Estimates, from a fitted model

ML-estimated highest phonon frequency [THz]:
DyScTe | 6.22
CuSbTe | 6.01
SnN3 | 46.1
KNiP₀.₉₂As₀.₀₈O₄ | 33.2
sodium potassium platinum boride NaKPtB₂ | 32.2
cobalt oxide Co₂O₃ | 20.2
Tl₃SbSe₃ | 6.11
TlNF | 31.7
strontium cadmium oxide Sr₀.₂Cd₀.₈O | 12.6
molybdenum iron cobalt oxide Mo₂FeCoO₆ | 22.6
barium silver oxide BaAg₂O₂ | 14.9
europium titanium oxide EuTi₃O | 12.1
manganese lithium germanide MnLiGe | 10.7
cesium calcium chloride Cs₃CaCl₅ | 6.77
strontium calcium magnesium selenide Sr₈Ca₂Mg₃Se₁₃ | 7.22
CdMn₄SO₈ | 29.2